Estimates for ideal, clean interfaces

According to ML-predicted r2SCAN+rVV10, a film of hexagonal holmium (10-10) on monoclinic Pd5B2 (100) has a work of separation of 3.86 J m⁻². According to ML-predicted r2SCAN+rVV10, a film of tetragonal pentatantalum trisilicide (211) on α-Al (100) has a work of separation of 3.13 J m⁻². At the ML-predicted r2SCAN+rVV10 level, Y(0001) on LiTaO3(11−20) (lithium niobate structure) (remark: this method failed a lab check: a work of adhesion's change between two substrates) shows a work of separation of 2.36 J m⁻². At the ML-predicted r2SCAN+rVV10 level, a film of orthorhombic cobalt digermanide (111) on α-Al (100) shows a work of separation of 2.2 J m⁻². At the ML-predicted r2SCAN+rVV10 level, a film of tetragonal zirconium silicon sulfide (001) on tetragonal yttrium disilicide (001) shows a work of separation of 0.48 J m⁻². According to ML-predicted r2SCAN+rVV10, R-3m KHoS2(0001) on P4/mmm K2PdCl4(100) has a work of separation of 0.79 J m⁻². At the ML-predicted r2SCAN+rVV10 level, a film of monoclinic zirconium tritelluride (001) on cubic strontium sulfide (100) (remark: this method failed a lab check: work of separation) shows a work of separation of 0.34 J m⁻². At the ML-predicted r2SCAN+rVV10 level, a film of trigonal MgBe2N2 (10-11) on hexagonal zinc oxide (11-20) shows a work of separation of 1.12 J m⁻².